Estimates, from a fitted model

Columns: ML-estimated band gap E_g [eV]; ML-estimated bulk modulus B [GPa]; ML-estimated melting point [K]
In0.66Ga0.34P 1.76, 74, 1308
FeI6Sb 1.78, 11.7, 566
SnTe1.98S0.02 0.33, 28.7, 831
Li6PSe0.3S4.7Cl 3.64, 32.8, 1062
CaCd1.94Zn0.06P2 1.57, 64, 1346
NdFe0.66La0.34O3 2.21, 159, 2056
Mo4Nb2O15Pb2 1.37, 137, 1472
Ga2Co0.05Ru0.95 0.41, 173, 1478